{"compound": "MnRhAl2", "space_group": "P4/mmm", "system": "(102) surface", "method": "ML-r²SCAN", "work function [eV]": 4.68}